# A fitted model's guesses (not first-principles results)

Q: What does ML-r²SCAN+rVV10 give for AmGaI6 in No. 12?
A: The G is 6 GPa.

Task: estimate the ML-r²SCAN with HSE06 band edges result for Ce on the Sr site (Ce(Sr)) in Ce4HfN8Sr2 in No. 139 (remark: further charges may be stable).
Answer: (0/-1) level relative to the valence band maximum 1.8 eV